Estimates from a network trained on simulations for known or invented materials (not simulated directly):

Q: What does ML-HSE06 give for interstitial H in LiSbF6 [R-3] (remark: further charges may be stable)?
A: The transition level above valence band (+1/0) is 5.89 eV.

Q: What does ML-DD-RSH-CAM give for C replacing O in orthorhombic lanthanum(III) selenite (La2(SeO3)3) [Pnma, orthorhombic] (remark: further charges may be stable)?
A: The transition level above valence band (+1/0) is 3.28 eV.

Task: estimate the ML-HSE06 result for Br on Se's site in RhSbSe [P213] (remark: further charges may be stable).
Answer: transition level above valence band (+1/0) 1.14 eV

Task: estimate the ML-HSE06 result for a Tl vacancy in triclinic thallous dichromate (Tl2Cr2O7) [P-1, triclinic] (remark: further charges may be stable).
Answer: transition level above valence band (+1/0) 0.67 eV